1. AgCuW2Te4 (I-4, tetragonal): ML-HSE06 formation energy per atom 0.01 eV per atom